# Properties predicted by machine learning for real and hypothetical materials

Calculations on KN₄O₁₁Rb [P4₃22, no. 95] with ML-r2SCAN shifted to the HSE06 gap yield an onset of direct absorption at 10 per μm of 5.80 eV.
With ML-r2SCAN meta-GGA, we obtain for Pd₃SiTe₅ [P31m, no. 157] a hydrostatic bulk modulus of 42 GPa.